Rough figures, taken from calculations and perturbed at random

* monoclinic HfO2, tantalum-on-hafnium substitution (Ta_Hf): approximate HSE06 acceptor ionization energy (0/1-) 5.45 eV